Q: What does ML-r2SCAN meta-GGA give for V in the Al matrix (T = 500 K)?
A: The Gibbs free energy of grain boundary segregation is -0.23 eV.

Task: estimate the ML-r2SCAN+rVV10 with HSE06 band edges result for a N dopant on a Te site (N_Te) in orthorhombic BaYAgTe3 (space group Cmcm) (under the most favorable growth conditions for the defect) (remark: further charges may be stable).
Answer: midgap formation energy 2.34 eV

Task: estimate the ML-r2SCAN+rVV10 with HSE06 band edges result for Bi2Ru2O7(110) (Fd-3m) on a MgSiN2(010) (Pna21) substrate (remark: this method failed a lab check).
Answer: electron injection barrier 3.74 eV

Q: What does ML-r2SCAN+rVV10 with HSE06 band edges give for a CaPtO3(110) (Cmcm)/AgI(110) (F-43m) stack?
A: The hole barrier from the film into the substrate is -0.06 eV.

Task: estimate the ML-r2SCAN+rVV10 result for triclinic K14Ba5Al14Te22S11 (space group P-1).
Answer: estimated bandgap 2.40 eV

Q: What does ML-r2SCAN meta-GGA give for Fe in Al at 650 K?
A: The Gibbs free energy of grain boundary segregation is -0.35 eV.

Q: What does ML-HSE06 + SOC give for the interface of Al0.625Ga0.375As0.875P0.125 with Al0.1875Ga0.8125As0.6875P0.3125, coherently strained to (001)-oriented GaAs (remark: this method failed a lab check)?
A: The electron barrier from the first layer into the second layer is 0.04 eV.

Q: What does ML-r2SCAN+rVV10 give for BaCa2ZrSi3Pt3 (space group P-4m2)?
A: The rigidity modulus is 35.2 GPa.

Task: estimate the ML-r2SCAN+rVV10 result for tetragonal Sr4GaSb4 (space group P42/nmc).
Answer: bulk modulus B 38.0 GPa

Task: estimate the ML-r2SCAN meta-GGA result for trigonal Ti2Ta(20-21) (space group P-3m1).
Answer: vacuum work function 3.63 eV

Q: What does ML-HSE06 + SOC give for the interface of InP with AlAs0.375Sb0.625, coherently strained to (001)-oriented GaSb (remark: this method failed a lab check)?
A: The electron barrier from the first layer into the second layer is 0.70 eV.

Task: estimate the ML-r2SCANh result for AlRhO3 (space group P63/mmc).
Answer: enthalpy of formation -2.15 eV atom⁻¹

Q: What does ML-r2SCAN meta-GGA give for triclinic Bi4MgO8(112) (space group P1) (from the bulk band edges)?
A: The ionization potential is 5.42 eV.

Task: estimate the ML-r2SCAN meta-GGA result for Ba5Pd7Cl4O28 (space group C2/c).
Answer: εs 10.5

Task: estimate the ML-r2SCAN meta-GGA result for RhCa4Au (space group C2/m).
Answer: enthalpy of formation -0.47 eV atom⁻¹

Task: estimate the ML-HSE06 hybrid DFT result for a P-on-In antisite (P_In) in rhombohedral ordered InAs0.5P0.5 (space group R3m) (remark: further charges may be stable).
Answer: trap level Et − Ev (1+/0) 0.84 eV